Approximate values: calculated results with some random noise added.

Within approximate r²SCAN (VASP, on a learned potential's structure, coarse mesh), the E_seg per defect for a Σ = 11 (113) grain boundary in copper modeled in a 3-fold cell with an interstitial carbon impurity at site 1 comes to about -1.0 eV.
Result for the In0.5625Al0.25Ga0.1875As/In0.5Al0.0625Ga0.4375As heterojunction grown on InP(001), approximate HSE06 + SOC level, valence band discontinuity ΔEv (positive if higher in In0.5625Al0.25Ga0.1875As): -0.09 eV.
This section concerns a vertical PtSeTe/WTeSe heterostructure of monolayers (remark: this method failed a lab check: barrier for holes), whose valence band discontinuity ΔEv (positive if higher in WTeSe) in approximate r²SCAN+rVV10 with HSE06 band edges is about -0.4 eV.
Result for the V_F–V_F center in CaF2 (Fm-3m, #225), approximate HSE06 level, association energy (energy cost of separating the pair) for (V_F–V_F)²⁺ formed from V_F⁺ + V_F⁺: -0.99 eV.
With exchange and correlation described by approximate r2SCAN, the association energy (energy cost of separating the pair) for (As_Si–Ge_Si)⁺ formed from As_Si⁺ + Ge_Si⁰ for the As_Si–Ge_Si center in 4H-SiC is about -0.15 eV.
When diffusion of the Ag_Cu-V_Cu complex in fcc Cu is treated with approximate r2SCAN, the activation energy of the diffusion coefficient is 2.31 eV.
For the Si_Ge–Si_Ge center in rutile GeO2, we find the approximate HSE06 association energy (energy cost of separating the pair) for neutral defects to be 0.2 eV.
The table lists the approximate r2SCAN (0/+) defect level above the top of the valence band for the Li_Mg–V_Mg center in rocksalt MgO (remark: the host may rearrange around Li_Mg–v_Mg(+1)) as -0.12 eV.
Property: energy change on segregation from the bulk; system: a-Ti0.50Si0.50/Si interface model 14 with As_Si in plane 3 (site 1, 4 Si in the first shell); approximate r²SCAN (VASP, relaxed) value: -0.17 eV.
Density functional theory with approximate HSE06 puts the (3-/2-) defect level below the bottom of the conduction band for Mg on Si's site next to Sc on Si's site in 4H-SiC (P63mc) at about 1.3 eV.
[approximate r2SCAN] The ΔE (substituting for Si in Si atomic layer 2, relative to the main interface site) for Se replacing Ge or Si at the interface between Ge and the Si(111) substrate (1.95 x 10^14 cm^-2) is about 0.04 eV.
The approximate HSE06 value of the substitutional impurity energy in the first atomic plane of silicon, referenced to the principal interfacial site for the Si0.75Ge0.25/Si(110) heterostructure with an interfacial Ge or Si atom replaced by C (1.19 x 10^14 cm^-2) (remark: the alloy is an ordered stand-in) is -0.01 eV.
Q: What is the approximate r²SCAN+rVV10 with HSE06 band edges barrier height ΦBp for a film of NiGe(101) on SiC(110) [F-43m] (remark: this method failed a lab check: a barrier's change between two metals on one substrate)? A: 1.12 eV.
In approximate HSE06, the association energy (energy cost of separating the pair) for neutral defects associated with the F_O–Mg_Hf center in HfO2 (Pca2_1, #29) (remark: the host may rearrange around Mg_Hf(0)) is about 4.88 eV.
